Estimates for ideal, clean interfaces

At the ML-r²SCAN+rVV10 level, a film of Si₂N₂O(110) on ScN(100) shows an interface separation energy of 1.75 J/m^2.

At the ML-r²SCAN+rVV10 level, a film of YNi₂(111) on Ba₃Nb₂O₈(0001) (remark: this method failed a lab check: work of separation) shows an interface separation energy of 1.46 J/m^2.

According to ML-r²SCAN+rVV10, a film of LuIr₂(111) on Ta(111) has an interface separation energy of 5.25 J/m^2.

At the ML-r²SCAN+rVV10 level, Fdd2 Sr3As4(110) on I4/mmm Ba3In2O6(001) shows an interface separation energy of 0.77 J/m^2.

At the ML-r²SCAN+rVV10 level, a film of Ni(100) on PtIn₂(110) shows an interface separation energy of 3 J/m^2.

At the ML-r²SCAN+rVV10 level, a film of CoSn₂(101) on NdGa₂(101̄2) shows an interface separation energy of 2.01 J/m^2.

According to ML-r²SCAN+rVV10, a film of Ni₂Si(101) on NiGe(001) has an interface separation energy of 2.9 J/m^2.

At the ML-r²SCAN+rVV10 level, Immm Ti3B4(001) on Pm-3m TiRu(100) shows an interface separation energy of 4.46 J/m^2.

According to ML-r²SCAN+rVV10, P4132 Ta3Al2C(100) on P-3m1 PtTe2(0001) has an interface separation energy of 1.56 J/m^2.

At the ML-r²SCAN+rVV10 level, P4/mmm CoPt(001) on Pnma GdScO3(001) (remark: this method failed a lab check: work of separation) shows an interface separation energy of 2.42 J/m^2.

At the ML-r²SCAN+rVV10 level, a film of LaGaO₃(110) on SnNb₂O₆(100) shows an interface separation energy of 0.84 J/m^2.

At the ML-r²SCAN+rVV10 level, Ibam Na3AgO2(001) on Fm-3m NaCl(100) shows an interface separation energy of 0.46 J/m^2.

According to ML-r²SCAN+rVV10, a film of Zr₅Si₃(0001) on AlAs(111)B (remark: this method failed a lab check: work of separation) has an interface separation energy of 2.62 J/m^2.

According to ML-r²SCAN+rVV10, a film of Co₂Al₉(001) on HoHg(110) has an interface separation energy of 2.42 J/m^2.

According to ML-r²SCAN+rVV10, a film of InF₃(101̄4) on ZnAs₂(100) has an interface separation energy of 0.93 J/m^2.

According to ML-r²SCAN+rVV10, a film of SrPd₂(111) on SiO₂(101) [P4₁2₁2] (remark: this method failed a lab check: work of separation) has an interface separation energy of 2.55 J/m^2.

According to ML-r²SCAN+rVV10, P4/mmm CoPt(100) on P63/mmc AlTi4N3(0001) has an interface separation energy of 5.74 J/m^2.

At the ML-r²SCAN+rVV10 level, a film of Cu(100) on AlN(101̄0) (remark: this method failed a lab check: work of separation) shows an interface separation energy of 2.17 J/m^2.

At the ML-r²SCAN+rVV10 level, a K(110) coating on ScB₂(101̄1) (aluminium diboride type) (remark: this method has passed no lab check, and failed one on pairs that react) shows a work of interfacial separation per unit area of 0.86 J/m^2.

According to ML-r²SCAN+rVV10, a film of BeTe(111)A on Li₃Sb(111) has an interface separation energy of 0.86 J/m^2.

According to ML-r²SCAN+rVV10, a film of ScRh₃(100) on CoSi(100) has an interface separation energy of 4.36 J/m^2.

At the ML-r²SCAN+rVV10 level, a film of LaPt₂(110) on YZn(100) shows an interface separation energy of 3.29 J/m^2.

At the ML-r²SCAN+rVV10 level, a Na(110) coating on SiO₂(101) (α-cristobalite structure) (remark: this method failed a lab check: a work of adhesion's change between two substrates) shows a work of interfacial separation per unit area of 0.35 J/m^2.

According to ML-r²SCAN+rVV10, a film of Mo₂C(010) on W₂C(111) has an interface separation energy of 5.12 J/m^2.

At the ML-r²SCAN+rVV10 level, Co(0001) on ZrC(110) (rock salt structure) (remark: this method has passed no lab check, and failed one on pairs that react) shows a work of interfacial separation per unit area of 4.27 J/m^2.

According to ML-r²SCAN+rVV10, a film of TaAs₂(201̄) on Ni₃P(110) has an interface separation energy of 2.07 J/m^2.

According to ML-r²SCAN+rVV10, a film of Pd₃B(001) on CoGe₂(201) has an interface separation energy of 2.81 J/m^2.

According to ML-r²SCAN+rVV10, P21/m ZrSe3(001) on Fd-3m La2Hf2O7(110) has an interface separation energy of 0.36 J/m^2.

According to ML-r²SCAN+rVV10, a film of Pt₃Te₄(0001) on PtSi(100) has an interface separation energy of 1.1 J/m^2.

According to ML-r²SCAN+rVV10, a film of Nb(100) on Ba₂ZnAs₂(010) (remark: this method failed a lab check: work of separation) has an interface separation energy of 1.95 J/m^2.

At the ML-r²SCAN+rVV10 level, P6/mmm HfB2(10-11) on C2/m TaAs2(10-1) shows an interface separation energy of 1.97 J/m^2.

According to ML-r²SCAN+rVV10, an AgMg(110) coating on CaZrO₃(001) (orthorhombic perovskite type) (remark: this method failed a lab check: a work of adhesion's change between two substrates) has a work of interfacial separation per unit area of 1.27 J/m^2.